Estimated by a model fitted to DFT

When the Ta2AlC(0001)/LuPd(100) interface is calculated with estimated r2SCAN+rVV10, the work of separation is 3.84 J/m².
We ran estimated r2SCAN+rVV10 on Cmmm Nb5B6(010) on I-42d CdSiAs2(110) (remark: this method failed a lab check: work of separation) and found that its work of separation is 3.03 J/m².
When Pnma Ni2Ge(001) on R-3m Sb2Te3(0001) is calculated with estimated r2SCAN+rVV10 (remark: this method failed a lab check: work of separation), the work of separation is 1.48 J/m².
When the PrMg(110)/AgI(110) interface is calculated with estimated r2SCAN+rVV10 (remark: this method failed a lab check: work of separation), the work of separation is 1.27 J/m².
We ran estimated r2SCAN+rVV10 on the In(001)/InBi(001) interface and found that its work of separation is 0.59 J/m².
When Ir(111) on top of Si2N2O(010) (sinoite structure) is calculated with estimated r2SCAN+rVV10 (remark: this method failed its lab check), the work of separation is 2.32 J/m².
When the Ni3Si(111)/Fe(110) interface is calculated with estimated r2SCAN+rVV10, the work of separation is 4.5 J/m².
When the ThGe(100)/TaSi2(0001) interface is calculated with estimated r2SCAN+rVV10, the work of separation is 2.77 J/m².
We ran estimated r2SCAN+rVV10 on the Ru(10-10)/RuAl2(101) interface (remark: this method failed a lab check: work of separation) and found that its work of separation is 4.5 J/m².
We ran estimated r2SCAN+rVV10 on the Nb2B3(111)/CoAl(110) interface and found that its work of separation is 3.85 J/m².
We ran estimated r2SCAN+rVV10 on I4/mmm Sr2ZnN2(001) on R-3m NaYS2(10-14) and found that its work of separation is 1.46 J/m².
When the TiTc(111)/NbRu(101) interface is calculated with estimated r2SCAN+rVV10, the work of separation is 4.68 J/m².
When Ni(001) on top of TiSi(001) (FeB structure) is calculated with estimated r2SCAN+rVV10 (remark: this method has passed no lab check, and failed one on pairs that react), the work of separation is 4.15 J/m².
When the LiPb(11-20)/La2O2Se(0001) interface is calculated with estimated r2SCAN+rVV10 (remark: this method failed a lab check: work of separation), the work of separation is 0.79 J/m².
We ran estimated r2SCAN+rVV10 on the TiSi2(001) [Fddd]/CaS(100) interface (remark: this method failed a lab check: work of separation) and found that its work of separation is 0.96 J/m².
We ran estimated r2SCAN+rVV10 on the LiPd(10-11)/LaPt2(111) interface and found that its work of separation is 2.69 J/m².
We ran estimated r2SCAN+rVV10 on Fm-3m PbSe(111) on P63/mmc LaSeF(0001) and found that its work of separation is 1.34 J/m².
When the La2O2S(01-11)/CaBr2(110) interface is calculated with estimated r2SCAN+rVV10, the work of separation is 0.39 J/m².
We ran estimated r2SCAN+rVV10 on Pm-3m TaIr3(100) on P-3m1 Ba3MgNb2O9(01-11) (remark: this method failed a lab check: work of separation) and found that its work of separation is 3.47 J/m².
We ran estimated r2SCAN+rVV10 on P63/mmc Ta3AlC2(0001) on P-3m1 ZrS2(0001) (remark: this method failed a lab check: work of separation) and found that its work of separation is 2.12 J/m².
When the B13C2(01-12)/IrSi(011) interface is calculated with estimated r2SCAN+rVV10, the work of separation is 3.6 J/m².
When Pnnm Pd2B(101) on R-3m Al4C3(0001) is calculated with estimated r2SCAN+rVV10 (remark: this method failed a lab check: work of separation), the work of separation is 1.61 J/m².
We ran estimated r2SCAN+rVV10 on the In2Ge2O7(110)/CsN3(112) interface and found that its work of separation is 0.65 J/m².
When the Ta2N(0001)/ZrNi3(0001) interface is calculated with estimated r2SCAN+rVV10, the work of separation is 4.95 J/m².
When the ZrSi(111)/CuInS2(101) interface is calculated with estimated r2SCAN+rVV10 (remark: this method failed a lab check: work of separation), the work of separation is 1.26 J/m².
We ran estimated r2SCAN+rVV10 on the MoSi2(001)/Bi2O2Te(101) interface (remark: this method failed a lab check: work of separation) and found that its work of separation is 1.11 J/m².
We ran estimated r2SCAN+rVV10 on the Ca(100)/PdCoO2(01-15) interface and found that its work of separation is 3.05 J/m².
When the CeO2(111)/Tm2O2S(0001) interface is calculated with estimated r2SCAN+rVV10, the work of separation is 2.12 J/m².
We ran estimated r2SCAN+rVV10 on Pm-3m LaPd3(111) on Pm-3m TmAu(111) and found that its work of separation is 2.46 J/m².
We ran estimated r2SCAN+rVV10 on the Ag(100)/Nb3Al2C(100) interface and found that its work of separation is 2.44 J/m².
We ran estimated r2SCAN+rVV10 on the TaN(11-20) [P-62m]/YbIn(111) interface and found that its work of separation is 2.08 J/m².
When Ag(111) on top of NiSi(111) (MnP structure) is calculated with estimated r2SCAN+rVV10 (remark: this method has passed no lab check, and failed one on pairs that react), the work of separation is 2.16 J/m².